Estimates, from a fitted model

Columns: ML-estimated Young modulus [GPa]; ML-estimated formation enthalpy [eV/atom]; ML-estimated bulk modulus [GPa]; ML-estimated total thermal conductivity [W m⁻¹ K⁻¹]; ML-estimated melting point [kelvins]
PdFe$_4$Bi$_{10.2}$Sb$_{1.8}$, 53, -0.01, 60, 3.87, 720
Bi$_2$Fe$_2$SrO$_7$, 114, -1.80, 95, 2.29, 1375
Ti$_{0.8}$V$_{0.2}$, 91, 0.00, 105, 14.0, 1585
Mn$_2$La, 62, -0.03, 55, 3.41, 1204
HfNiSb, 159, -0.67, 131, 11.0, 1785
Ti0.36Ta0.172Sr0.258V0.21C (Fm-3m), 293, -0.58, 179, 13.6, 2426
Ta0.1V0.9C (Fm-3m), 462, -0.56, 291, 26.8, 2951
La$_{0.15}$Ce$_{0.85}$Co$_2$P$_2$, 221, -1.03, 140, 5.4, 1653
La0.25Lu0.75Ni5, 184, -0.31, 149, 34.9, 1690
TaCr4As2Ru2, 209, -0.29, 184, 3.78, 1633
Ti$_{0.78}$Ga$_{0.22}$, 141, -0.28, 113, 7.4, 1690
GaZr$_2$N, 238, -1.28, 170, 22.8, 2224
Ta0.39Fe0.61, 271, -0.16, 237, 8.7, 2005
Ti$_{3.65}$Pd$_{0.35}$ (No. 225), 109, -0.12, 111, 8.9, 1560
CrAlGd, 104, -0.29, 67, 5.8, 1445
Ta$_{0.2}$V$_{0.8}$C, 472, -0.59, 297, 27.0, 3129
Ni$_4$P$_{7.92}$Sn$_{4.08}$, 137, -0.28, 99, 17.5, 998
La2Eu2Mn2Co2Ge5, 112, -0.66, 70, 1.75, 1381
Ru$_{0.6}$Ti$_{0.4}$Be$_{12}$, 288, -0.15, 141, 33.9, 1733
Ca$_9$Ga$_4$, 40.4, -0.38, 31.8, 2.79, 1039
Ti$_2$N$_2$O, 241, -2.05, 197, 7.7, 2035
SrEuPt5, 155, -0.78, 141, 17.8, 1986
Hf0.4Nb0.6B2, 541, -0.87, 274, 86, 3344
Yb2Ca2Ti2O9, 205, -3.59, 153, 3.28, 2289
Y$_{0.22}$Zr$_{0.78}$O$_{1.926}$, 222, -3.82, 170, 2.16, 2472
SiFe$_5$, 210, -0.17, 163, 22.6, 1555
Gd0.98Ba0.02AlO3, 295, -3.72, 196, 6.0, 2317
AlW$_2$B$_2$, 421, -0.37, 276, 29.2, 2362
Fe$_2$MnSi$_{0.67}$Al$_{0.33}$ (No. 225), 305, -0.25, 207, 11.5, 1706
Ni$_{3.04}$Al$_{0.88}$Ta$_{0.02}$Ti$_{0.06}$, 215, -0.40, 179, 21.6, 1539
Al$_{0.8}$Co$_{6.32}$W$_{0.8272}$Fe$_{0.0528}$, 259, -0.10, 206, 19.8, 1545